Properties predicted by machine learning for known or invented materials (not first-principles results).

Ga15Cu2Pt7 in P3m1, no. 156 by ML-r²SCAN -> interband contribution to ε2 at 0.5 eV 99
Y2Tc4AlSb3 in P-4m2, no. 115 by ML-r²SCAN -> interband contribution to ε2 at 0.5 eV 50
CaSc6Ga12IrRu4 in Cmcm, no. 63 by ML-r²SCAN -> interband contribution to ε2 at 0.5 eV 56
Ba2N6Ga in C2/m by ML-r²SCAN -> interband contribution to ε2 at 0.5 eV 14.3
LaNiAu in P-62m by ML-r²SCAN -> interband contribution to ε2 at 0.5 eV 66
Zr6AlFe3SiSn2 in P1, no. 1 by ML-r²SCAN -> interband contribution to ε2 at 0.5 eV 56
La4Pd2GaSi4 in C2/m by ML-r²SCAN -> interband contribution to ε2 at 0.5 eV 41.5
ScTiIrZn in F-43m by ML-r²SCAN -> interband contribution to ε2 at 0.5 eV 44.2
WZnRh2 in P4/mmm, no. 123 by ML-r²SCAN -> interband contribution to ε2 at 0.5 eV 28.1
La2Ag4GaAl3 in P-4m2, no. 115 by ML-r²SCAN -> interband contribution to ε2 at 0.5 eV 72
Sr2Cu4In3Si in P-4m2 by ML-r²SCAN -> interband contribution to ε2 at 0.5 eV 74
VCuRuNi in Pmmm, no. 47 by ML-r²SCAN -> interband contribution to ε2 at 0.5 eV 49
DyMn12 in I-4m2, no. 119 by ML-r²SCAN -> interband contribution to ε2 at 0.5 eV 47
CuSn2Bi3 in P-3m1 by ML-r2SCAN+rVV10 -> interband contribution to ε2 at 0.5 eV 151
Al2AsTe in P6_3/mmc, no. 194 by ML-r2SCAN+rVV10 -> interband contribution to ε2 at 0.5 eV 1.31
Ba2InCu2 in P4/mbm, no. 127 by ML-r2SCAN+rVV10 -> interband contribution to ε2 at 0.5 eV 56